Estimates for ideal, clean interfaces

Task: estimate the estimated r2SCAN+rVV10 result for CsCl-type TiRe(100) on top of tetragonal Nb3B2(110).
Answer: work of interfacial separation 5.43 J/m²

Task: estimate the estimated r2SCAN+rVV10 result for orthorhombic perovskite SrRuO3(010) on top of cubic LaRu2(100).
Answer: work of interfacial separation 4.16 J/m²

Q: What does estimated r2SCAN+rVV10 give for tetragonal Ti5Se4(110) on top of cubic CdS(110) (remark: this method failed a lab check: work of separation)?
A: The work of interfacial separation is 0.56 J/m².

Task: estimate the estimated r2SCAN+rVV10 result for α-W(110) on top of cubic SrTiO3(100) (remark: this method failed a lab check: work of separation).
Answer: work of interfacial separation 2.19 J/m²

Task: estimate the estimated r2SCAN+rVV10 result for hexagonal PdTe(10-10) on top of tetragonal KInTe2(110) (remark: this method failed a lab check: work of separation).
Answer: work of interfacial separation 0.62 J/m²

Q: What does estimated r2SCAN+rVV10 give for cubic ZrMo2(111) on top of rhombohedral Bi(0001)?
A: The work of interfacial separation is 2.23 J/m².

Task: estimate the estimated r2SCAN+rVV10 result for B2 NdHg(111) on top of cubic Na2S(111) (remark: this method failed a lab check: work of separation).
Answer: work of interfacial separation 0.7 J/m²

Q: What does estimated r2SCAN+rVV10 give for L21 Co2FeGa(100) on top of body-centered cubic Li(100)?
A: The work of interfacial separation is 2.45 J/m².

Task: estimate the estimated r2SCAN+rVV10 result for cubic ZrRu(110) on top of tetragonal Ti5Se4(100).
Answer: work of interfacial separation 1.83 J/m²

Q: What does estimated r2SCAN+rVV10 give for cubic LaRh2(111) on top of cubic ZrO2(111) (remark: this method failed a lab check: work of separation)?
A: The work of interfacial separation is 1.57 J/m².

Q: What does estimated r2SCAN+rVV10 give for cubic InAs(110) on top of α-GaF3(10-14)?
A: The work of interfacial separation is 0.75 J/m².

Task: estimate the estimated r2SCAN+rVV10 result for body-centered cubic Nb(110) on top of hexagonal LaSeF(10-10) (remark: this method failed a lab check: work of separation).
Answer: work of interfacial separation 0.79 J/m²

Q: What does estimated r2SCAN+rVV10 give for NaCl-type PaN(100) on top of cubic NaCl(110) (remark: this method failed a lab check: work of separation)?
A: The work of interfacial separation is 0.62 J/m².

Q: What does estimated r2SCAN+rVV10 give for P63/m LaBr3(10-10) on I4/mmm La2O2Te(103)?
A: The work of interfacial separation is 0.38 J/m².

Task: estimate the estimated r2SCAN+rVV10 result for orthorhombic BaZnOS(010) on top of tetragonal CaHCl(001).
Answer: work of interfacial separation 0.41 J/m²

Q: What does estimated r2SCAN+rVV10 give for orthorhombic InSbS3(001) on top of tetragonal BiOCl(001)?
A: The work of interfacial separation is 0.18 J/m².

Q: What does estimated r2SCAN+rVV10 give for fluorite-type PtIn2(111) on top of cubic AuZn(110)?
A: The work of interfacial separation is 1.7 J/m².

Q: What does estimated r2SCAN+rVV10 give for the CuPd(110)/LiCl(110) interface (remark: this method failed a lab check: a work of adhesion's change between two substrates)?
A: The work of separation (WoS) is 0.67 J/m².

Task: estimate the estimated r2SCAN+rVV10 result for monoclinic Gd3BiO3(20-1) on top of tetragonal SrWO4(112).
Answer: work of interfacial separation 1.27 J/m²

Task: estimate the estimated r2SCAN+rVV10 result for hexagonal MoN(11-20) on top of trigonal Sb2Te(0001).
Answer: work of interfacial separation 1.36 J/m²

Task: estimate the estimated r2SCAN+rVV10 result for β-MoTe2(001) on top of monoclinic Y2SiO5(10-1) (remark: this method failed a lab check: work of separation).
Answer: work of interfacial separation 0.33 J/m²

Task: estimate the estimated r2SCAN+rVV10 result for tetragonal NiSi3P4(100) on top of cubic C(100).
Answer: work of interfacial separation 2.04 J/m²

Q: What does estimated r2SCAN+rVV10 give for Y(0001) on LaScO3(001) (orthorhombic perovskite structure) (remark: this method failed a lab check: a work of adhesion's change between two substrates)?
A: The work of separation (WoS) is 1.97 J/m².

Task: estimate the estimated r2SCAN+rVV10 result for tetragonal Hf3Ge(100) on top of C49 HfGe2(010).
Answer: work of interfacial separation 3.57 J/m²

Q: What does estimated r2SCAN+rVV10 give for orthorhombic Y3Ge5(010) on top of cubic ScPt3(100)?
A: The work of interfacial separation is 3.47 J/m².

Q: What does estimated r2SCAN+rVV10 give for cubic Ar(100) on top of cubic GeTe(100)?
A: The work of interfacial separation is 0.14 J/m².

Q: What does estimated r2SCAN+rVV10 give for cubic Ir3Ge7(110) on top of rhombohedral Ni3Se2(10-11)?
A: The work of interfacial separation is 1.59 J/m².

Q: What does estimated r2SCAN+rVV10 give for Al(001) on Ti-ended PbTiO3(100) (tetragonal perovskite structure) (remark: this method failed a lab check: a work of adhesion's change between two substrates)?
A: The work of separation (WoS) is 1.26 J/m².

Task: estimate the estimated r2SCAN+rVV10 result for the Ce(111)/Nb-terminated NbB2(0001) interface (remark: this method has passed no lab check, and failed one on pairs that react).
Answer: work of separation (WoS) 3.48 J/m²

Task: estimate the estimated r2SCAN+rVV10 result for the Y(0001)/Hf-terminated SrHfO3(101) interface (remark: this method failed a lab check: a work of adhesion's change between two substrates).
Answer: work of separation (WoS) 1.79 J/m²

Q: What does estimated r2SCAN+rVV10 give for rhombohedral B13C2(01-12) on top of orthorhombic CuSe2(010)?
A: The work of interfacial separation is 2.26 J/m².

Task: estimate the estimated r2SCAN+rVV10 result for face-centered cubic Au(100) on top of rhombohedral KErS2(0001) (remark: this method failed a lab check: work of separation).
Answer: work of interfacial separation 0.42 J/m²